Calculated results with some random noise added

compound	system	theory	remark	binding energy (positive if they attract) (Fermi level at the host's own trapped hole's level) [eV]
ferroelectric orthorhombic HfO₂	complex of lanthanum incorporated on the hafnium sublattice and nitrogen incorporated on the oxygen sublattice	approximate HSE06	La_Hf–N_O(+4) has rearranged away from the named sites; La_Hf–N_O(+4) may not be converged; the host may rearrange around La_Hf(+2); the host may rearrange around N_O(+7); N_O(+7) may not be converged	0.37